These calculated values have been blurred a little, so none is exact.

Approximate HSE06 transition level ε(1-/0) measured down from the CBM for the Ag-As pair (AgCd–AsTe) in zinc-blende CdTe (remark: the host may rearrange around Ag_Cd–As_Te(0)): about 0.86 eV.
At the approximate HSE06 level, the transition level ε(1+/2+) measured down from the CBM for the Si-Ti pair (SiHf–TiHf) in hafnon (HfSiO₄) (remark: the host may rearrange around Si_Hf–Ti_Hf(+2)) is about 6.3 eV.
The approximate HSE06 data give the transition level ε(1-/0) measured down from the CBM for the vacancy-F pair (V_Ge–Fᵢ) in diamond-cubic Ge as about 0.60 eV.
When Sc on Hf's site next to a vacancy of O in monoclinic HfO2 (P21/c) is treated with approximate HSE06, the transition level ε(1-/0) measured down from the CBM is about 0.81 eV.
Turning to the Al-Ta pair (AlHf–TaHf) in monoclinic HfO₂ (No. 14), the approximate HSE06 transition level ε(2-/1-) measured down from the CBM amounts to about 0.45 eV.
The predicted transition level ε(2-/0) measured down from the CBM for C on Al's site next to N on O's site in alpha-Al2O3 (R-3c), using approximate HSE06, is about 2.6 eV.
